ML-r²SCAN with hybrid band edges gives a-Ga₂Zr₂O₇ deposited on In₂AsP (remark: a learned potential made the glass; this method failed a lab check) a CBM of Ga₂Zr₂O₇ relative to In₂AsP of 2.22 eV.